Estimates, from a fitted model

Datasheet — TiCNO
ML-estimated highest optical phonon frequency ........ 1708 wavenumbers